Learned estimates of DFT results.

ML-r2SCAN run on Li10B14O25I2 (space group F23) finished: electronic dielectric constant = 3.0
ML-r2SCAN run on Y7Au2Te2 (space group Imm2) finished: unscreened plasma frequency = 2.1 eV
ML-r2SCAN+rVV10 run on amorphous Ga39Al13Se48 (remark: a learned potential made the glass) finished: density = 4.6 g cm⁻³
ML-r2SCAN run on Sr7U6In6Ag8 (space group P-1) finished: estimated band gap = 0.0 eV